# Learned estimates of DFT results

formula	space group	case	method	remark	result
non-crystalline Te–La–Si–O (24 at.% Te, 5.8 at.% La, 4.5 at.% Si and 65.7 at.% O)	-	-	ML-r2SCAN	a learned potential made the glass	static dielectric constant 17.8
P-4m2 Si3Ge(110) [diamond structure (100)] on F-43m ZnS(110)	-	-	ML-r²SCAN+rVV10 with HSE06 band edges	-	valence offset (film less substrate) 1.77 eV
monoclinic LiNb₃O₈	C2/c, #15	-	ML-HSE06	-	electronic permittivity 4.74
P4₂/mnm GeO₂(110)/F4̄3m GaN(110) heterointerface	-	-	ML-r²SCAN+rVV10 with HSE06 band edges	-	valence offset (film less substrate) -2.01 eV
As in Au at 650 K	-	-	ML-r2SCAN	-	free energy of segregation to grain boundaries -0.38 eV
non-crystalline SnGeTe (atomic ratio Sn:Ge:Te = 12:37:51)	-	-	ML-r²SCAN+rVV10	a learned potential made the glass	formation energy 0.01 eV/atom
Al₀.₅Ga₀.₅As₀.₆₂₅Sb₀.₃₇₅/InₓGa₁₋ₓP (x = 0.875) heterojunction, strained to InP (001)	-	-	ML-HSE06 + SOC	this method failed a lab check	electron barrier from the first layer into the second -0.56 eV
orthorhombic CaGeTe₃	Pnma, #62	vacant Ca site, defect formation energy minimized over growth conditions	ML-r²SCAN with HSE06 band edges	further charges may be stable	formation energy with Fermi level in mid gap 0.79 eV
tetragonal TiTa₁₁WGe₃P₁₄	P4/m, #83	-	ML-r2SCAN	-	bulk modulus 186 GPa
amorphous Mg69Al25Hf6 oxide	-	-	ML-r²SCAN+rVV10	a learned potential made the glass	Young's modulus 133 GPa
K2SiF6	P63mc	-	ML-r2SCAN	without LO-TO splitting	highest zone-center phonon frequency 767 cm-1
R3̄m Th₃N₄(0001)/Cc Ga₂Se₃(010) heterointerface	-	-	ML-r²SCAN+rVV10 with HSE06 band edges	-	valence offset (film less substrate) 0.08 eV
Be2NH	P1	-	ML-r2SCAN	without LO-TO splitting	highest zone-center phonon frequency 1789 cm-1
Ge(111) with an IrGa overlayer	-	-	ML-r2SCAN	-	interface energy 0.51 J/m²
tetragonal BaVC	P4₂/mmc, #131	-	ML-r2SCAN	-	shear modulus 22.8 GPa
CdₓMg₁₋ₓSe (x = 0.1875)/In₀.₃₁₂₅Al₀.₂₅Ga₀.₄₃₇₅As heterojunction, strained to InP (001)	-	-	ML-HSE06 + SOC	this method failed a lab check	hole barrier from the first layer into the second -1.52 eV
cubic TiFe₄Au	F4̄3m, #216	(211)-oriented surface	ML-r2SCAN	-	surface energy 2.23 J/m2
amorphous Zn73W17In10 oxide	-	-	ML-r2SCAN	a learned potential made the glass	static dielectric constant 14.6
solid solution of molybdenum in titanium at a temperature of 600 K	-	-	ML-r2SCAN	-	free energy of segregation to grain boundaries -0.41 eV
triclinic C₆H₁₀RePO₂	P1̄, #2	-	ML-r²SCAN+rVV10	-	formation energy -0.27 eV/atom
rhombohedral Na₇US₆	R3, #146	-	ML-r2SCAN	-	predicted band gap 1.55 eV
Y2In on InGaAs2(001)	-	-	ML-r²SCAN with HSE06 band edges	this method failed a lab check	electron barrier -0.39 eV
orthorhombic Th₅AsP₄	Immm, #71	Th diffusion via vacancies, path: the easiest	ML-r²SCAN on a learned potential's paths	-	migration barrier 2.47 eV
orthorhombic EuGeO₃	Pnma, #62	-	ML-r²SCAN+U	-	formation energy -2.54 eV/atom